Estimated by a model fitted to DFT

4H-silicon carbide [P63mc], N_i diffusion, q=-2 by ML-predicted HSE → migration barrier 2.08 eV